Neither calculated nor measured, every value below is a machine-learned model's estimate of what the named method would find. Some random noise has been added.

Using ML-estimated r²SCAN+rVV10, we find that the relaxed work of separation (cost per unit area of detaching the film, with the impurity on the more favourable face) for a layer of Co(0001) on a substrate of ZrO2(001) (baddeleyite structure) with 3.7 atoms/nm² of chlorine sandwiched between them (remark: this method failed a lab check: a work of adhesion's change between two substrates) is about 0.6 J/m².
In the ML-estimated r²SCAN+rVV10 description of the interface between Ni(111) and Ta-terminated TaN(0001) (ε-TaN structure) containing an amount of sulfur equivalent to 1/3 ML (remark: this method has passed no lab check, and failed one on pairs that react), the separation energy per unit area (after relaxation, impurity kept on the side that minimizes the energy) is 2.50 J/m².
ML-estimated r²SCAN | a single nitrogen atom replacing Si at the Ir2Si/Si(111) interface (remark: an idealized interface) | bulk-to-interface transfer energy (dopant energy at the best interface site minus that in the semiconductor) | about -1.07 eV
For Si2N2O(110) (sinoite structure) coated with Cr(110), with 4.6e14 nitrogen atoms per square centimetre at the boundary (remark: not checked against measurements), the ML-estimated r²SCAN interfacial work of separation (both surfaces relaxed, impurity retained by the one that binds it more strongly) is 1.7 J/m².
The ML-estimated r²SCAN+rVV10 interfacial work of separation for the V(110)/Y2O3(110) (bixbyite structure) interface with an amount of nitrogen equivalent to 3/4 ML (remark: this method failed a lab check: a work of adhesion's change between two substrates) is about 1.0 J/m².
For the relaxed work of adhesion for an interface holding 10.3 atoms/nm² of sulfur between CuAu(101) and TiSi(210) (FeB structure) (remark: this method has passed no lab check, and failed one on pairs that react), the ML-estimated r²SCAN+rVV10 value is about 0.69 J/m².
In the ML-estimated r²SCAN description of substitutional selenium in the interfacial region of ZrNi2Ga/Ge(110) (remark: an idealized interface), the segregation energy (final minus initial energy as the dopant leaves the semiconductor interior for the best interface site) is about -3.26 eV.
